About these data: all values are estimated by a machine-learned model of the named method and are neither calculated nor measured. Some random noise has been added.

In this work, the binding energy (positive if they attract) (between neutral defects) for an arsenic–chlorine defect pair (As_O–Cl_O) in zircon (ZrSiO4) at the surrogate DFT-HSE06 level is 3.51 eV.
With surrogate DFT-r2SCAN, the relaxed interfacial work of separation for an overlayer of Cu(111) on LiTaO3(10-10) with a sheet density of 6.4e14 boron atoms per cm² at the buried interface (remark: not checked against measurements) is about 1.14 J m⁻².
Result for the Nb<sub>i</sub>–W<sub>Si</sub> center in zircon (ZrSiO<sub>4</sub>), surrogate DFT-HSE06 level, binding energy (isolated defects minus complex) for neutral defects: about 4.3 eV.
For a complex of an indium monovacancy and a silver-for-indium substitution in CuAu-type InGaAs2 (ordered alloy phase), we find the surrogate DFT-HSE06 binding energy (positive if they attract) (between neutral defects) to be about 0.3 eV.
